Approximate values from a learned model for possibly hypothetical materials.

At the ML-r2SCAN+rVV10 level, OsBr2Cl6 (space group P2_1/c, no. 14) shows a formation enthalpy of -0.48 eV/atom.
According to ML-r2SCAN meta-GGA, the (111) face of Ga2Au2AgSc (space group P2_12_12_1, no. 19) has a work function Φ of 4.22 eV.
At the ML-r2SCAN meta-GGA level, Pd7Ni2Sb (space group P4/nmm, no. 129) shows a bulk modulus of 170 GPa.
At the ML-HSE06 hybrid DFT level, dysprosium(III) sulfide (Dy2S3) (space group R-3c, no. 167) (remark: 4f levels left out) shows an estimated bandgap energy of 3.53 eV.
According to ML-r2SCAN meta-GGA, Sn3Zn4Os8Si6 (space group C2/c, no. 15) (temperature: 300) has an isotropic average of the lattice thermal conductivity tensor at room temperature without isotopic disorder (phonon Boltzmann equation, r2SCAN meta-GGA) of 1.90 W/m·K.
At the ML-r2SCAN+rVV10 level, glassy P–Ge–Zn–In–O (14.9 at.% P, 7.8 at.% Ge, 6.8 at.% Zn, 4.4 at.% In and 66.2 at.% O) (remark: a learned potential made the glass) shows a modulus of elasticity of 60 GPa.
According to ML-r2SCAN meta-GGA, Co2V4N (space group Fd-3m, no. 227) has an average linear thermal expansivity at room temperature of 7.3 10⁻⁶/K.
According to an ML model of a learned potential, glassy SiSbSe (atomic ratio Si:Sb:Se = 13:42:45) has a mass density (ρ) of 4.72 g/cm³.
At the ML-r2SCAN+rVV10 with HSE06 band edges level, a ThS2(001)/Cu2MgSiSe4(110) heterostructure shows a valence band offset of ThS2 with respect to Cu2MgSiSe4 of -0.31 eV.
At the ML-r2SCAN meta-GGA level, the (001) face of Au5Ag2Pt4 (space group P-1, no. 2) shows a surface energy σ of 1.07 J m-2.
At the ML-r2SCAN meta-GGA level, Ba2AuSi3 (space group P4/mbm) shows an estimated bandgap energy of 0.00 eV.
At the ML-r2SCAN with HSE06 band edges level, P_{S} in InEr3S6 (space group Pnnm, no. 58) (remark: further charges may be stable; 4f levels left out) shows an E(+/0) - E_VBM of 0.78 eV.